orthorhombic YCuIr$_4$ (Immm, #71) by ML-DFT (r2SCAN) -> least unscreened plasma energy over polarisations 3.19 eV
VTcSe4 (Cm) by ML-r²SCAN+rVV10 -> least unscreened plasma energy over polarisations 0.74 eV
rhombohedral LaY$_2$Ag$_2$Si$_7$ (R$\bar{3}$m, #166) by ML-DFT (r2SCAN) -> least unscreened plasma energy over polarisations 2.28 eV
orthorhombic Ir$_6$Ge (Pmc2$_1$, #26) by ML-DFT (r2SCAN) -> least unscreened plasma energy over polarisations 2.86 eV